Compound & Method & Remark & low-frequency dielectric constant \\
\hline
Si-Al-P-O glass (cation ratio Si:Al:P = 53:29:18) & ML-DFT (r2SCAN) & a learned potential made the glass & 4.42 \\
Al-Hf-W-O glass (cation ratio Al:Hf:W = 40:32:28) & ML-DFT (r2SCAN) & a learned potential made the glass & 11.5 \\
germanium-silicon-selenium glass (14 at.% Ge, 22 at.% Si and 64 at.% Se) & ML-DFT (r2SCAN) & a learned potential made the glass & 7.38 \\
Si-P-Ta-O glass (cation ratio Si:P:Ta = 54:24:22) & ML-DFT (r2SCAN) & a learned potential made the glass & 6.06 \\